Calculated results with some random noise added

HfO2 in Pca21, one H atom in an interstitial position with one Ti atom in place of a host Hf atom as its nearest neighbour by approximate HSE06 => position of the +2/+1 level above the VBM 0.33 eV